Estimates, from a fitted model

For each compound: ML-estimated C_33 [GPa]; ML-estimated thermal conductivity λ [W/(m K)]; ML-estimated mean atomic volume [Å³ per atom]
Mn2ScSi2 | 251 18.0 14.35
PZn | 142 3.11 17.48
C2SiW5 | 477 15.6 12.42
B2Co2GeLu | 307 15.3 11.74
AsGaSe4 | 41.6 1.63 26.7
tetragonal FINi [P4/nmm] | 30.1 3.59 20.0
Tm3Mn3Ga2Ge | 136 2.34 19.47
Cr1.4Ga0.6O3 | 362 7.1 9.90